Approximate values from a learned model for materials that may not exist:

ML-r2SCAN+rVV10 with HSE06 band edges run on beryllium telluride (111)B covered by strontium chloride (110), coincidence cell 2 finished: valence offset (film less substrate) = -3.6 eV
ML-r2SCAN+rVV10 with HSE06 band edges run on Fm-3m LiI(100) on Fm-3m CaTe(100) finished: valence offset (film less substrate) = -1.5 eV